Learned estimates of DFT results for possibly hypothetical materials (not simulated directly).

Q: What does ML-DFT (r2SCAN) give for the Sr9Ge4O(110) surface (I4/m) (from the bulk band edges)?
A: The ionization potential (IP) is 2.3 eV.

Task: estimate the ML-hybrid DFT (HSE06) result for the (10-12) surface of PbTiTeO6 (P-31c) (from the bulk band edges).
Answer: ionization potential (IP) 7.1 eV

Task: estimate the ML-hybrid DFT (HSE06) result for the Cu2SiS3(010) surface (P21/c) (from the bulk band edges).
Answer: ionization potential (IP) 6.0 eV

Task: estimate the ML-DFT (r2SCAN) result for the HoCrO4Br(11-1) surface (C2/m) (from the bulk band edges) (remark: 4f levels left out).
Answer: ionization potential (IP) 7.3 eV

Q: What does ML-DFT (r2SCAN) give for the KCrO2(SO4)·3H2O(001) surface (P21) (from the bulk band edges)?
A: The ionization potential (IP) is 6.7 eV.

Task: estimate the ML-DFT (r2SCAN) result for the GdTa3O9(10-2) surface (P21/m) (from the bulk band edges).
Answer: ionization potential (IP) 7.9 eV

Q: What does ML-hybrid DFT (HSE06) give for the Sc4TeO4Se4(010) surface (C2/m) (from the bulk band edges)?
A: The ionization potential (IP) is 5.2 eV.

Q: What does ML-DFT (r2SCAN) give for the BaSn2O5(010) surface (Pca21) (from the bulk band edges)?
A: The ionization potential (IP) is 6.2 eV.

Q: What does ML-DFT (r2SCAN) give for the Sr3Zn8Ge2As3P7(100) surface (Amm2) (from the bulk band edges)?
A: The ionization potential (IP) is 4.1 eV.

Task: estimate the ML-hybrid DFT (HSE06) result for the CuOF(100) surface (C2/m) (from the bulk band edges).
Answer: ionization potential (IP) 8.2 eV

Q: What does ML-hybrid DFT (HSE06) give for the (010) facet of MgGaO(AlO3) (Ccc2) (from the bulk band edges)?
A: The ionization potential (IP) is 8.7 eV.

Task: estimate the ML-r²SCAN+rVV10 result for the (331) facet of potassium hexachloroplatinate(IV) (K2PtCl6) (Fm-3m) (from the bulk band edges).
Answer: ionization potential (IP) 7.4 eV

Task: estimate the ML-r²SCAN+U result for the KCeP4O12(010) surface (P21) (from the bulk band edges).
Answer: ionization potential (IP) 5.9 eV

Task: estimate the ML-hybrid DFT (HSE06) result for the RbSbF4(1-10) surface (P-1) (from the bulk band edges).
Answer: ionization potential (IP) 7.0 eV

Task: estimate the ML-DFT (r2SCAN) result for the apatite-type strontium fluorovanadate(0001) surface (from the bulk band edges).
Answer: ionization potential (IP) 6.2 eV

Task: estimate the ML-r²SCAN+rVV10 result for the (110) surface of GeS2 (F222) (from the bulk band edges).
Answer: ionization potential (IP) 6.7 eV

Task: estimate the ML-hybrid DFT (HSE06) result for the AgRhSiS4(110) surface (Imma) (from the bulk band edges).
Answer: ionization potential (IP) 6.1 eV

Q: What does ML-r²SCAN+rVV10 give for the CdInPS(01-12) surface (R3m) (from the bulk band edges)?
A: The ionization potential (IP) is 5.7 eV.

Task: estimate the ML-DFT (r2SCAN) result for the Ba2CaY6O12(10-14) surface (R-3c) (from the bulk band edges).
Answer: ionization potential (IP) 4.5 eV

Task: estimate the ML-DFT (r2SCAN) result for the Na2ThP2(10-13) surface (P-3m1) (from the bulk band edges).
Answer: ionization potential (IP) 3.7 eV

Q: What does ML-DFT (r2SCAN) give for the La3MgNbS7(100) surface (P2) (from the bulk band edges)?
A: The ionization potential (IP) is 3.7 eV.

Task: estimate the ML-DFT (r2SCAN) result for the BaCa2Ru2O9(100) surface (Pm) (from the bulk band edges).
Answer: ionization potential (IP) 4.8 eV

Q: What does ML-DFT (r2SCAN) give for the (100) facet of barium antimonate (BaSb2O6) (Pmma) (from the bulk band edges)?
A: The ionization potential (IP) is 6.6 eV.

Task: estimate the ML-hybrid DFT (HSE06) result for the Hg2CdTeSe2(110) surface (Cmc21) (from the bulk band edges).
Answer: ionization potential (IP) 5.6 eV

Task: estimate the ML-r²SCAN+rVV10 result for the Na2CeCl6(0001) surface (P-3m1) (from the bulk band edges).
Answer: ionization potential (IP) 8.4 eV

Task: estimate the ML-DFT (r2SCAN) result for the PbAuO2(011) surface (P-1) (from the bulk band edges).
Answer: ionization potential (IP) 5.0 eV

Task: estimate the ML-DFT (r2SCAN) result for the (101) facet of LuYO2(O2) (P21/m) (from the bulk band edges).
Answer: ionization potential (IP) 6.0 eV

Task: estimate the ML-hybrid DFT (HSE06) result for the InSbS3(101) surface (Pnma) (from the bulk band edges).
Answer: ionization potential (IP) 6.0 eV

Task: estimate the ML-hybrid DFT (HSE06) result for the W3MoTe12O48(010) surface (P-1) (from the bulk band edges).
Answer: ionization potential (IP) 10.0 eV

Q: What does ML-DFT (r2SCAN) give for the Tb5O4F7(100) surface (Aem2) (from the bulk band edges) (remark: 4f levels left out)?
A: The ionization potential (IP) is 6.4 eV.

Task: estimate the ML-DFT (r2SCAN) result for the Ca3MgNi3O7(101) surface (Pnma) (from the bulk band edges).
Answer: ionization potential (IP) 4.2 eV

Task: estimate the ML-hybrid DFT (HSE06) result for the (122) surface of C15H17AgN2O2S (P-1) (from the bulk band edges).
Answer: ionization potential (IP) 5.9 eV